tetragonal CuGaHf(213) in P4/nmm by ML-DFT (r2SCAN) → surface energy 1.9 J/m²